Surrogate-model predictions for materials that may not exist:

## tetragonal Ge2Ni9Ta (space group P4/mmm)
ML-r2SCAN results
G-modulus: 99 GPa

## crystalline CaWN2–amorphous Al2O3 interface
ML-r2SCAN results
remark: a learned potential made the glass
unrelaxed W_ad: 2.04 J/m²